Estimates for ideal, clean interfaces

{"compound": "cubic Cs2SnCl6 (110)/1:2 ordered perovskite Ba3MgNb2O9 (11-20) junction", "method": "ML-r²SCAN+rVV10", "interfacial work of separation [J m⁻²]": 0.6}